Estimates, from a fitted model

# ML-estimated compression modulus [GPa]; ML-estimated rigidity modulus [gigapascals]
Ba2CdCo2(CuO4)2 | 98, 41.3
AgTe4Pd | 54, 19.9
SrBiTaO5 | 95, 60
As2SeO6 | 77, 43.8
Fd-3m ScCr2 | 133, 49.4
Y2Te2O7 | 88, 41.1
I4/mmm Al2Dy2CaO7 | 184, 113
AgS2 | 59, 16.8
Mg0.1Fe0.9Cr2O4 | 188, 66
Fm-3m LaB12 | 214, 195
B0.5025Ir0.1675Se2 | 22.5, 13.5
LiEuGe | 39.3, 30.1
AsRu2 | 219, 76
Ta0.2Zr0.8C0.91 | 232, 182
Fm-3m Mo0.8Ti0.2C0.98 | 330, 207
Cd0.9Zr0.1 | 65, 27.9
NaTi2S | 81, 43.5
Ca2ZrRuO6 | 167, 73
I4/mmm GdOs2Si2 | 157, 87
GeO3Zn | 195, 64
CaH | 37.0, 22.7
ZnB2C2 | 162, 109
Bi2Re2O7 | 154, 77
Ti2CSe | 172, 108
Sn0.8Ca0.2Se | 48.4, 23.8
Rb1.19Na0.81MgC2O6 | 52, 28.7
SrCo2O4 | 126, 56
Ca3NiSb2O9 | 153, 75
Ge3Sb2Se9 | 22.2, 13.0
Sr10Mn3Au4O22 | 122, 58
CdRh4 | 206, 84
CeCoSn5 | 76, 37.3